Surrogate-model predictions

According to ML-r2SCAN+rVV10, a film of TiN(001) on NaTaO₃(001) (remark: this method failed a lab check: a work of adhesion's change between two substrates) has an interface separation energy of 1.25 J m-2.
At the ML-r2SCAN+rVV10 level, Zr₃O(101̄1) on ScPd₃(100) shows a work of separation per unit area of 3.85 J m-2.
According to ML-r2SCAN+rVV10, ErMg(111) on Rb₂PtC₂(112̄0) (remark: this method failed a lab check: work of separation) has a work of separation per unit area of 1.49 J m-2.
According to ML-r2SCAN+rVV10, RbAu(110) on cubic CdS(110) has a work of separation per unit area of 0.67 J m-2.
According to ML-r2SCAN+rVV10, a film of Cu(111) on ZnO(112̄0) (remark: this method failed a lab check: a work of adhesion's change between two substrates) has an interface separation energy of 1.41 J m-2.
At the ML-r2SCAN+rVV10 level, a film of Mg(0001) on YB₆(111) (remark: this method has passed no lab check, and failed one on pairs that react) shows an interface separation energy of 1.19 J m-2.
According to ML-r2SCAN+rVV10, a film of Sr(111) on NaTaO₃(001) (remark: this method failed a lab check: a work of adhesion's change between two substrates) has an interface separation energy of 1.12 J m-2.
At the ML-r2SCAN+rVV10 level, Im-3m Ir3Ge7(100) on Im-3m Mo(100) shows a work of separation per unit area of 4.17 J m-2.
At the ML-r2SCAN+rVV10 level, I-42m Ag2ZnSnS4(001) on Pnma CaZrO3(100) shows a work of separation per unit area of 0.56 J m-2.
According to ML-r2SCAN+rVV10, Tm(0001) on YGa₂(101̄1) has a work of separation per unit area of 2.5 J m-2.
According to ML-r2SCAN+rVV10, fcc Co(110) on NiMnSb(100) has a work of separation per unit area of 3.89 J m-2.
According to ML-r2SCAN+rVV10, CoSi₂(111) on TiH₂(112) has a work of separation per unit area of 2.32 J m-2.
According to ML-r2SCAN+rVV10, Pm-3m ThRh3(111) on Pm-3m LaCd(111) has a work of separation per unit area of 3.21 J m-2.
At the ML-r2SCAN+rVV10 level, Ti₂C(110) on FeGa₃(101) (remark: this method failed a lab check: work of separation) shows a work of separation per unit area of 4.36 J m-2.
At the ML-r2SCAN+rVV10 level, Cu₃Au(111) on CrSb(0001) shows a work of separation per unit area of 2.31 J m-2.
According to ML-r2SCAN+rVV10, WC(101̄0) on HfIr₃(110) has a work of separation per unit area of 5.34 J m-2.